# A fitted model's guesses for materials that may not exist

When a gallium-on-germanium antisite in BaGa2Ge2O8 (space group No. 14) is calculated with ML-HSE06 (remark: further charges may be stable), the charge-state transition level (+/0) referenced to the VBM is 0.80 eV.